Machine-learning estimates, not calculations

| formula | space group | case | functional | remark | result |
|---|---|---|---|---|---|
| wurtzite ZnO | P63mc | Se on O's site next to interstitial N | surrogate HSE06 hybrid DFT | - | E_bind for Se_O⁰ + N_i²⁺ ⇌ (Se_O-N_i)²⁺ (energy released on pairing) 0.21 eV |
| θ-Al2O3 | C2/m | interstitial Cu next to interstitial Mn | ML-estimated HSE06 hybrid DFT | shallow levels aren't counted | (4+/3+) transition level above the valence band 1.56 eV |
| ZnTe | F-43m | Fe migration by the vacancy mechanism, zinc-blende, on Zn's site, paired with a vacancy of Zn, charge -2 | estimated HSE06 hybrid DFT | - | migration barrier 1.28 eV |
| wurtzite GaN | - | Nb diffusing interstitially, q = +4 | estimated r2SCAN meta-GGA | - | migration barrier 1.83 eV |